Surrogate-model predictions (not first-principles results):

Calculations on the (11-20) face of rhombohedral ordered LaBr0.5Cl2.5 in R-3m, No. 166 with ML-r2SCAN+rVV10 yield an ionization energy of 7.80 eV.
Calculations on the (01-1) face of triclinic MnIn15Se16S8 in P1, No. 1 with ML-r2SCAN+rVV10 yield an ionization energy of 5.89 eV.
Calculations on the (110) surface of K2MgSiS4 in P42/mcm with ML-r2SCAN+rVV10 yield an ionization energy of 3.84 eV.
Calculations on the (100) face of tetragonal Bi2ZrO5 in P42, No. 77 with ML-r2SCAN yield an ionization energy of 5.58 eV.
Calculations on the (10-11) surface of Ca3V2O8 in R-3m with ML-r2SCAN yield an ionization energy of 5.39 eV.
With ML-r2SCAN, we obtain for the (11-23) face of rhombohedral Ba3P2S6 in R-3c, No. 167 an ionization energy of 4.86 eV.
With ML-r2SCAN, we obtain for the (110) surface of AlN in F-43m an ionization energy of 5.87 eV.
With ML-r2SCAN, we obtain for the (120) surface of ZnB2O4 in Pna21 an ionization energy of 6.88 eV.